Approximate values from a learned model for possibly hypothetical materials (not first-principles results).

ML-r2SCAN+rVV10 run on As1 Cs7 Te2 (No. 10), temperature: 300 finished: average lattice thermal conductivity κL at 300 K without isotope scattering (Boltzmann transport equation, r2SCAN) = 0.32 W/m·K
ML-r2SCAN run on Ba2 Nb1 O6 Rh1 (No. 160) finished: average lattice thermal conductivity κL at 300 K without isotope scattering (Boltzmann transport equation, r2SCAN) = 6 W/m·K
ML-r2SCAN+rVV10 run on Ag1 Ga1 S1 Se1 (No. 9), T = 300 K finished: monoisotopic lattice thermal conductivity = 0.6 W/m·K
ML-r2SCAN+rVV10 run on Cs1 Rb2 Sn1 Te3 (No. 14) finished: average lattice thermal conductivity κL at 300 K without isotope scattering (Boltzmann transport equation, r2SCAN) = 0.24 W/m·K